K8Hf2Sc3Bi3Se17 (No. 143) / ML-r2SCAN+rVV10 / effective mass of a hole (m*h) 1.0 m_0
Sb2O5 (Pbam) / ML-r2SCAN / effective mass of a hole (m*h) 3 m_0
AgPtIO6 (No. 194) / ML-r2SCAN / effective mass of a hole (m*h) 2.9 m_0
Cs4SrHf2HgI10Br4 (No. 148) / ML-r2SCAN+rVV10 / effective mass of a hole (m*h) 2.3 m_0
V2SiO6 (No. 58) / ML-r2SCAN+U / effective mass of a hole (m*h) 5 m_0
PbSc2Se2Cl2 (No. 12) / ML-r2SCAN+rVV10 / effective mass of a hole (m*h) 1.0 m_0
In2W2O7(SeO3)2·H2O (No. 15) / ML-r2SCAN / effective mass of a hole (m*h) 6 m_0
Cr3SeAt7 (P3m1) / ML-r2SCAN+rVV10 / effective mass of a hole (m*h) 1.3 m_0
Ge3As2Te6 (No. 166) / ML-r2SCAN / effective mass of a hole (m*h) 0.16 m_0
YTaNb2O6 (No. 63) / ML-r2SCAN / effective mass of a hole (m*h) 0.8 m_0
LaAcBe2O5 (No. 9) / ML-r2SCAN / effective mass of a hole (m*h) 2.1 m_0
Rb8Bi3Sb21Se40 (No. 4) / ML-r2SCAN+rVV10 / effective mass of a hole (m*h) 2.3 m_0